# A fitted model's guesses (not first-principles results)

formula & space group & system & method & result \\
\hline
Sc$_3$PbMgBaO$_8$ & R3m & - & ML-r2SCAN meta-GGA & total magnetic moment per atom 0.00 μ_B/atom \\
film of P6$_3$/mmc C(0001) on Fm$\bar{3}$m GeTe(100) & - & - & ML-r2SCAN+rVV10 & smallest cross-interface atomic separation 3.6 Å \\
Gd$_3$Ni$_2$Ge$_3$ & Cmcm & - & ML-r2SCAN meta-GGA & D(E$_F$) 0.33 per eV per atom \\
ZnCaFe$_4$O$_8$ & R3m & - & ML-r2SCAN+U shifted to the HSE06 gap & n(589 nm) 2.2 \\
CaAgP & Pnma & - & ML-r2SCAN meta-GGA & vibrational free energy F$_{vib}$ at T = 200 K 6 meV/atom \\
BaGe$_2$PN$_5$ & P2$_1$2$_1$2$_1$ & calculated at 300 K & ML-r2SCAN meta-GGA & lattice heat conductivity 6 W/(m·K) \\
Ba$_2$PO$_4$ & I4/mmm & - & ML-r2SCAN+U & mean atomic volume 16 Å³ per atom \\
BaIn$_2$ZnGa & Pmm2 & - & ML-r2SCAN meta-GGA & minimum unscreened plasma frequency 3.5 eV \\
SrCaNiGa & R3m & - & ML-r2SCAN+rVV10 & spectral reflectance R(λ) at 633 nm 60 % \\
Li$_3$Rh$_4$As & R$\bar{3}$m & - & ML-r2SCAN meta-GGA & v$_t$ 2.8 km/s \\
Na$_2$PaBr$_6$ & P$\bar{3}$1c & - & ML-r2SCAN+rVV10 & valence-band density-of-states effective mass 23 mₑ \\
NbAs$_2$IrPt$_3$Rh & P$\bar{6}$m2 & - & ML-r2SCAN meta-GGA & plasma frequency along the direction where it is highest 3.6 eV \\